# ML estimates for possibly hypothetical materials

With ML-r2SCAN with hybrid band edges, we obtain for the WS2 monolayer–amorphous Al0.8Nd0.2O0.91N0.39 interface (remark: a learned potential made the glass; this method failed a lab check; 4f levels left out) an electron tunneling barrier of 2.15 eV.
With ML-r2SCAN+rVV10, we obtain for tetragonal GeO2(100)/BAs(100), coincidence cell 4 (remark: this method failed a lab check) a work of separation per unit area of 1.65 J m⁻².
Calculations on amorphous Zr57Si15Zn14Al14 oxide with ML-r²SCAN (remark: a learned potential made the glass) yield a static relative permittivity of 16.7.
With ML-r2SCAN+rVV10, we obtain for tetragonal Ca3AgCu3O6Cl2 (I4mm) a K_0 of 90 GPa.